{"compound": "tetragonal CaNd2Rh3Ge9", "space_group": "I4mm", "system": "point defect V_Nd^0, Nd-rich", "method": "ML-r2SCAN", "formation energy E_f [eV]": 4.38}
{"compound": "In7AlP8", "space_group": "F-43m", "system": "neutral Al vacancy, Al-rich", "method": "ML-r²SCAN+rVV10", "formation energy E_f [eV]": 5.36}
{"compound": "hexagonal Lu2GaSe", "space_group": "P6_3/mmc", "system": "point defect V_Ga^0, Ga-rich", "method": "ML-r2SCAN", "formation energy E_f [eV]": 2.16}
{"compound": "orthorhombic LiB4CN3", "space_group": "Cmcm", "system": "point defect V_N^0, N-rich", "method": "ML-r2SCAN", "formation energy E_f [eV]": 6.94}
{"compound": "Ba2Bi2Sn", "space_group": "C2/c", "system": "neutral Sn vacancy, Sn-rich", "method": "ML-r²SCAN+rVV10", "formation energy E_f [eV]": 1.16}
{"compound": "CaSn3Te4", "space_group": "I-43m", "system": "neutral Ca vacancy, Ca-rich", "method": "ML-r²SCAN+rVV10", "formation energy E_f [eV]": 3.75}
{"compound": "tetragonal Ag2CdGeTe4", "space_group": "I-4", "system": "point defect V_Ag^0, Ag-rich", "method": "ML-r²SCAN+rVV10", "formation energy E_f [eV]": 0.30}
{"compound": "cubic Ba2NbWO6", "space_group": "Fm-3m", "system": "point defect V_W^0, W-rich", "method": "ML-r²SCAN+U", "formation energy E_f [eV]": 0.70}
{"compound": "monoclinic Sc(SH)2Cl", "space_group": "P2_1/m", "system": "point defect V_Sc^0, Sc-rich", "method": "ML-r²SCAN+rVV10", "formation energy E_f [eV]": 7.92}
{"compound": "rhombohedral NaAgSc2Se4", "space_group": "R-3m", "system": "point defect V_Sc^0, Sc-rich", "method": "ML-r2SCAN", "formation energy E_f [eV]": 7.08}
{"compound": "K2AuPt3", "space_group": "R-3m", "system": "neutral Au vacancy, Au-rich", "method": "ML-r2SCAN", "formation energy E_f [eV]": 1.31}
{"compound": "orthorhombic FrAuS", "space_group": "Cmcm", "system": "point defect V_Fr^0, Fr-rich", "method": "ML-r²SCAN+rVV10", "formation energy E_f [eV]": 3.37}
{"compound": "orthorhombic Zr5Si", "space_group": "Cmmm", "system": "point defect V_Si^0, Si-rich", "method": "ML-r2SCAN", "formation energy E_f [eV]": 3.32}
{"compound": "Mg2VO3", "space_group": "Immm", "system": "neutral V vacancy, V-rich", "method": "ML-r²SCAN+U", "formation energy E_f [eV]": 1.11}
{"compound": "orthorhombic Hg3Te2S", "space_group": "Imm2", "system": "point defect V_S^0, S-rich", "method": "ML-r²SCAN+rVV10", "formation energy E_f [eV]": 1.34}
{"compound": "BaCaN", "space_group": "F-43m", "system": "neutral N vacancy, N-rich", "method": "ML-r2SCAN", "formation energy E_f [eV]": 2.45}
{"compound": "InGa4", "space_group": "Fmmm", "system": "neutral Ga vacancy, Ga-rich", "method": "ML-r2SCAN", "formation energy E_f [eV]": 0.08}
{"compound": "monoclinic Hf2H8BiGeNO4", "space_group": "P2_1", "system": "point defect V_O^0, O-rich", "method": "ML-r²SCAN+rVV10", "formation energy E_f [eV]": 4.75}
{"compound": "hexagonal Cu3MnScHfO6", "space_group": "P6_322", "system": "point defect V_O^0, O-rich", "method": "ML-r2SCAN", "formation energy E_f [eV]": 4.93}
{"compound": "orthorhombic Ba3Y2WO9", "space_group": "Immm", "system": "point defect V_W^0, W-rich", "method": "ML-r2SCAN", "formation energy E_f [eV]": 15.70}
{"compound": "CuGa2Te4", "space_group": "I-42m", "system": "neutral Te vacancy, Te-rich", "method": "ML-r2SCAN", "formation energy E_f [eV]": 1.54}
{"compound": "rhombohedral NaAlNb(PO4)3", "space_group": "R3c", "system": "point defect V_O^0, O-rich", "method": "ML-r2SCAN", "formation energy E_f [eV]": 4.69}
{"compound": "YCo2AsFe", "space_group": "Cmcm", "system": "neutral Fe vacancy, Fe-rich", "method": "ML-r2SCAN", "formation energy E_f [eV]": 1.02}
{"compound": "orthorhombic Rh3PdSb2", "space_group": "Pmc2_1", "system": "point defect V_Pd^0, Pd-rich", "method": "ML-r2SCAN", "formation energy E_f [eV]": 0.61}